MgCo3 [Pm-3m] / ML-DFT-r2SCAN / resistivity at 300 K 10 μΩ cm
hexagonal H8 Pd3 Sc7 [P6₃mc] / ML-PBEsol + SOC / resistivity at 300 K 89 μΩ cm
Nb6PtGe [Pm-3] / ML-DFT-PBEsol / resistivity at 300 K 142 μΩ cm
hexagonal In1 Ir1 Sc1 [P6̄2m] / ML-DFT-PBEsol / resistivity at 300 K 66 μΩ cm
monoclinic Al1 In3 Mg1 [P2/m] / ML-DFT-PBEsol / resistivity at 300 K 11 μΩ cm
cubic Gd1 Na3 O12 V4 [Im3̄] / ML-DFT-r2SCAN / resistivity at 300 K 48 μΩ cm
triclinic Ag1 In3 Si1 Te5 Y4 [P1̄] / ML-DFT-r2SCAN / resistivity at 300 K 67 μΩ cm
rhombohedral N1 O1 Sn3 [R3c] / ML-DFT-r2SCAN / resistivity at 300 K 55 μΩ cm
tetragonal Bi4 Ir10 La2 Si6 Th3 [I4/mmm] / ML-DFT-r2SCAN / resistivity at 300 K 38 μΩ cm
rhombohedral Ga3 Te2 [R3̄m] / ML-DFT-r2SCAN / resistivity at 300 K 29 μΩ cm
tetragonal Ba1 H2 Pt2 [I4/mmm] / ML-DFT-r2SCAN / resistivity at 300 K 18 μΩ cm
HoGaGe [P63/mmc] / ML-DFT-PBEsol / resistivity at 300 K 33 μΩ cm
rhombohedral Co15 Ge2 Ho1 Ni2 Sc3 [R3m] / ML-DFT-r2SCAN / resistivity at 300 K 66 μΩ cm
tetragonal Au1 Cu3 La4 [P4mm] / ML-PBEsol + SOC / resistivity at 300 K 47 μΩ cm
tetragonal Ga5 Mg1 Sc4 [P4/mmm] / ML-DFT-r2SCAN / resistivity at 300 K 28 μΩ cm
rhombohedral Ca1 Hf1 Sb5 Sr3 V1 [R3̄m] / ML-PBEsol + SOC / resistivity at 300 K 95 μΩ cm
tetragonal Nb5 P4 Pd4 [I4/m] / ML-DFT-r2SCAN / resistivity at 300 K 73 μΩ cm
La3Mg8Sc12Ag [P-3m1] / ML-DFT-PBEsol / resistivity at 300 K 134 μΩ cm
YPt4Rh2 [I4/mmm] / ML-DFT-r2SCAN / resistivity at 300 K 26 μΩ cm
Ni2TeS [P213] / ML-PBEsol + SOC / resistivity at 300 K 56 μΩ cm
tetragonal C30 Mn1 Ta30 Zr3 [P4/mmm] / ML-PBEsol + SOC / resistivity at 300 K 34 μΩ cm
monoclinic Ga3 Ho2 Ir1 [Cm] / ML-DFT-r2SCAN / resistivity at 300 K 50 μΩ cm
BaAuZn2Al [I4mm] / ML-DFT-r2SCAN / resistivity at 300 K 29 μΩ cm
orthorhombic Ca3 Ga6 Rh8 [Fmmm] / ML-DFT-r2SCAN / resistivity at 300 K 32 μΩ cm